Estimated by a model fitted to DFT

CuPd(110)/TaN-terminated Ta$_{2}$N(10$\bar{1}$1) interface; ML-predicted r2SCAN+rVV10 (remark: this method has passed no lab check, and failed one on pairs that react); separation work: 3.16 J/m²
Hf(0001)/OsO$_{2}$(110) interface; ML-predicted r2SCAN+rVV10 (remark: this method has passed no lab check, and failed one on pairs that react); separation work: 5.16 J/m²
orthorhombic BaCeO$_{3}$(001) covered by rhombohedral HgIn(10$\bar{1}$4); ML-predicted r2SCAN+rVV10 (remark: this method failed a lab check: work of separation); ideal work of separation (W$_{sep}$): 0.92 J/m²
tetragonal TaO$_{2}$(101) covered by fcc Ag(111); ML-predicted r2SCAN+rVV10; ideal work of separation (W$_{sep}$): 1.41 J/m²
tetragonal CoPt(101) covered by cubic TaIr$_{3}$(111); ML-predicted r2SCAN+rVV10; ideal work of separation (W$_{sep}$): 4.96 J/m²
tetragonal Ta$_{3}$B$_{2}$(110) covered by D0a TaNi$_{3}$(010); ML-predicted r2SCAN+rVV10; ideal work of separation (W$_{sep}$): 5.37 J/m²
Fm-3m Ir2P(110) on I4/mmm BaO2(001); ML-predicted r2SCAN+rVV10 (remark: this method failed a lab check: work of separation); ideal work of separation (W$_{sep}$): 1.48 J/m²
hexagonal Ti(10$\bar{1}$1) covered by CrB-type TaB(111); ML-predicted r2SCAN+rVV10; ideal work of separation (W$_{sep}$): 5.05 J/m²